Predictions of a model fitted to DFT for materials that may not exist (not simulated directly)

CsAs4O6(N3) [P6/mmm]
functional: ML-HSE06
predicted band gap: 4.4 eV